Within ML-r²SCAN, WCo2Ti3O10 (space group P2/m, No. 10) is found to have a conduction-band effective mass of 3.1 m_e.
Cu5Ni4 (space group P-3m1, No. 164) was studied in ML-PBEsol with spin–orbit coupling, where its electrical resistivity at 300 K equals 3.76 μΩ cm.
amorphous Zr73Ni17Ti10 was studied in ML-r²SCAN (remark: a learned potential made the glass), where its energy of formation from the elements equals -0.03 eV per atom.
Within ML-r²SCAN, Ag10Rh2Sm (space group Cmcm, No. 63) is found to have a ħω_p of 3.60 eV.
a (112)-oriented ScGeBO5 surface (space group Cmme, No. 67) was studied in ML-r²SCAN, where its surface energy equals 0.94 J/m².
non-crystalline TeSnGeOx (Te:Sn:Ge = 75:20:5) was studied in ML-r²SCAN (remark: a learned potential made the glass), where its total dielectric constant (electronic + ionic) equals 18.5.
a (010)-oriented Tl4UO11C3 surface (space group C2/c, No. 15) was studied in ML-r²SCAN, where its surface energy equals 0.21 J/m².
Within ML-r2SCAN+U, Zn9SrBa2O12 (space group P3121, No. 152) is found to have an estimated bandgap of 2.03 eV.